Estimates from a network trained on simulations for known or invented materials (not simulated directly)

Formula; Symmetry; Functional; max. longitudinal piezo coefficient d [pC/N]
SSe; P1; ML-r2SCAN+rVV10 and r2SCAN; 39.6